Approximate values from a learned model for known or invented materials (not simulated directly).

an ML model of a dielectric-dependent hybrid + spin-orbit coupling run on Pb0.5Sr0.5SnO3/NaSbO3 interface (substrate: AgNbO3(001)) (remark: this method failed a lab check) finished: ΔEc (NaSbO3 relative to Sr0.5Pb0.5SnO3) = -1.64 eV
ML-DFT (r2SCAN) run on Mo3Ti on a-ZrO2, interfacial oxygen 4.5 nm⁻² (remark: a learned potential made the glass; this method failed a lab check) finished: WF_eff = 4.04 eV
ML-r2SCAN with HSE06's shift run on Hf24.5Nb6.9Mg2.5Al2.2O48N16 glass (remark: a learned potential made the glass; this method failed a lab check) finished: estimated Tauc bandgap Eg = 3.44 eV
ML-DFT (r2SCAN) run on LaScSi4 [Pbam, no. 55], V_{La}^×, La-rich conditions finished: formation enthalpy = 3.92 eV